Estimates for ideal, clean interfaces

estimated r2SCAN+rVV10 predicts that Fddd InOF(101) deposited on Fm-3m LiI(110) has a work of separation per unit area of 0.83 J/m². estimated r2SCAN+rVV10 gives Cmmm Nb5B6(010) on P42/nmc HfO2(001) (remark: this method failed a lab check: work of separation) a work of separation per unit area of 2.52 J/m². estimated r2SCAN+rVV10 gives P63/mmc Al5C3N(0001) deposited on Fm-3m Rb2PtCl6(111) a work of separation per unit area of 0.52 J/m². estimated r2SCAN+rVV10 predicts that I41/amd Mo2N(101) deposited on Pm-3n Mo3Ge(100) has a work of separation per unit area of 5.26 J/m².